Properties predicted by machine learning for known or invented materials:

Within ML-HSE06, hexagonal bismuth fluoride (P6$_3$cm) is found to have an estimated E$_{gap}$ of 6.41 eV.
Within ML-HSEsol, triclinic AgGa$_7$Al$_8$Sb$_{16}$ (P1) is found to have an estimated E$_{gap}$ of 0.08 eV.
Within ML-HSE06, tetragonal NaCuTa$_2$O$_6$ (P4$_2$/nmc) is found to have an estimated E$_{gap}$ of 1.89 eV.
Within ML-HSE06, orthorhombic Sr$_2$LaGaSe$_5$ (Cmc2$_1$) is found to have an estimated E$_{gap}$ of 1.91 eV.